Machine-learning estimates, not calculations

At the ML-predicted r2SCAN+rVV10 level, Fd-3m MgCu2(111) on Pmna PdP2O6(010) (remark: this method failed a lab check: work of separation) shows a W_sep of 1.4 J/m². At the ML-predicted r2SCAN+rVV10 level, trigonal hafnium ditelluride (0001) on rhombohedral RbTmO2 (10-14) (remark: this method failed a lab check: work of separation) shows a W_sep of 0.39 J/m². According to ML-predicted r2SCAN+rVV10, platinum (111)/N-terminated tantalum nitride (11−21) (ε-TaN type) (remark: this method has passed no lab check, and failed one on pairs that react) has a W_sep of 3.3 J/m². According to ML-predicted r2SCAN+rVV10, orthorhombic potassium triselenide (010) on orthorhombic cobalt sulfarsenide (100) has a W_sep of 0.94 J/m².